Estimates from a network trained on simulations:

Calculations on a-Fe65B23Zr12 with ML-r²SCAN (remark: a learned potential made the glass) yield a formation energy E_f of -0.04 eV atom⁻¹.